The numbers that follow are not calculations or measurements: all are machine-learned estimates of what the specified method would give. Some random noise has been added.

The interfacial segregation energy for one Zr atom in an interstitial position sitting between the Yb film and the Si (001) surface (remark: an idealized interface), according to ML-predicted r2SCAN meta-GGA, is -0.60 eV.
For reference, the ML-predicted r2SCAN meta-GGA segregation energy for the Al interstitial at an interface site in the PtSi/SiGe (110) stack (remark: an idealized interface) is -3.4 eV.
ML-predicted r2SCAN meta-GGA predicts the segregation energy for vanadium at an interstitial site at the buried interface of PtIn2-covered Ge (001) (remark: an idealized interface) to be -2.6 eV.
The ML-predicted r2SCAN meta-GGA value of the segregation energy (energy change on moving the dopant from inside the semiconductor to its most stable interface site) for one Au atom in an interstitial position at the interface of LaRh3 (relaxed from COD 1539391) on Si (111) (remark: an idealized interface) is -2.77 eV.
Density functional theory with ML-predicted r2SCAN meta-GGA puts the best-site segregation energy for interstitial Cu at the interface between WSi2 and SiGe (001) (remark: an idealized interface) at about -1.8 eV.
The segregation energy obtained with ML-predicted r2SCAN meta-GGA for interstitial Cr at the interface that Si (001) forms with ZrAg (remark: an idealized interface) is about -3.1 eV.
For the As_Si substitutional defect sitting between the HfGe film and the Si (110) surface (remark: an idealized interface), the interfacial segregation energy at the ML-predicted r2SCAN meta-GGA level of theory is -1.3 eV.
According to ML-predicted r2SCAN meta-GGA, the segregation energy for an extra Au atom between lattice sites at the interface of Zr3Si2 on Ge (110) (remark: an idealized interface) equals about -1.7 eV.
With exchange and correlation described by ML-predicted r2SCAN meta-GGA, the minimum segregation energy (interface minus semiconductor interior, at the most favourable site) for the Al interstitial at the interface between V3Pt and Si (111) (remark: an idealized interface) is -1.83 eV.
For reference, the ML-predicted r2SCAN meta-GGA interface segregation energy for substitutional Zn at the interface of SiGe (110) with an overlayer of Hf4CuSi4 (remark: an idealized interface) is -1.3 eV.
The value we adopt for the ML-predicted r2SCAN meta-GGA interface segregation energy (lowest-energy interface site minus semiconductor bulk site) of interstitial F at the boundary between Si (110) and a film of V3Ge (relaxed from COD 1538974) (remark: an idealized interface) is about -1.4 eV.
If ML-predicted r2SCAN meta-GGA is used for the Al interstitial at the interface of Si (001) with an overlayer of Er5Si3 (Mn5Si3 type) (remark: an idealized interface), the resulting interface segregation energy is -2.71 eV.
